Crystal, Symmetry, Theory, Modulus of rigidity (G) [GPa]
C6H20CoBr2O12, P-1, ML-r2SCAN+U+rVV10, 9
La3Ru2B2N3, I4/mmm, ML-r²SCAN, 68
Ba3Sr4Ca2Sn3S12, C2/m, ML-r²SCAN, 29
Zn5Rh2O8, R3m, ML-r2SCAN+U, 50
La2PbTe, R-3m, ML-GGA-PBEsol, 27
ScZn2NiP2Rh5, C2/m, ML-r²SCAN, 69
VCu63, Fm-3m, ML-r²SCAN, 57
BaMo4OF16, Cccm, ML-r2SCAN+U+rVV10, 23
GdAuS3, Pnma, ML-r²SCAN, 26
Pb5Th4ZrO15, R-3, ML-r²SCAN, 31
Os3Au3Sb4, I-43d, ML-r²SCAN, 37
Ca2Mn4SO11, P21/c, ML-r2SCAN+U+rVV10, 49
double perovskite La2MgSnO6, -, ML-r²SCAN, 77
Na3B3Te2O12, Ia-3d, ML-r²SCAN, 70
SrCuSb2, P4/nmm, ML-r2SCAN+rVV10, 24
Mg2CdHgS2O2, I-42m, ML-r2SCAN+rVV10, 21